Surrogate-model predictions for known or invented materials (not calculations):

Crystal; Space group; Case; Method; Remark; Result
amorphous As82Y11Al7 oxide; -; -; ML-r2SCAN with HSE06's shift; "a learned potential made the glass; this method failed a lab check"; estimated band gap energy by the Tauc method 4.56 eV
C₁₁H₁₉NO₄; #1; -; ML-r2SCAN+rVV10; -; m_e* 7.7 m_0
a-Si₁₈Te₄₆Se₃₆ (at.%); -; -; an ML model of a learned potential; -; mass density ρ_m 4.37 g/cm³
Pnma Nb2C(100) on R-3m SrCN2(01-12); -; -; ML-r2SCAN+rVV10 with HSE06 band edges; this method failed a lab check; electron barrier height 1.31 eV
Hg₂Pa₂O₇; #227; (111) slab; ML-r²SCAN; -; E_vac − E_VBM 6.24 eV
AlBO₃; #63; -; ML-r²SCAN; -; high-frequency dielectric constant ε_∞ (r2SCAN) 2.97
Ge₃Ni; #63; (170) slab; ML-r²SCAN; -; OH adsorption energy (r2SCAN) -0.39 eV
Fe₂SiO₄; #160; (112̄0) slab; ML-r²SCAN; -; surface energy per unit area 1.22 J/m2
1L BiOBr on an Au(110) electrode; -; -; ML-r2SCAN+rVV10; -; W_ad (unrelaxed) 0.45 J/m2
V₄P₆W₅O₄₀; #12; -; ML-r2SCAN and r2SCAN+rVV10; -; high-frequency dielectric constant 4.31
AlFe electrode on a-ZrO₂, with 2 O/nm² at the interface; -; -; ML-r²SCAN; a learned potential made the glass; W_sep (unrelaxed) 2.96 J/m2
CsSn₃SbP₂S₁₆; #2; -; ML-r2SCAN+rVV10; -; estimated bandgap energy 1.90 eV